Calculated results with some random noise added

Formula & Case & Theory & CBM-referenced depth of ε(+4/+3) [eV] \\
\hline
rhombohedral perovskite LaAlO3 & Mg on Al's site next to N on O's site & approximate HSE06 & 5.84 \\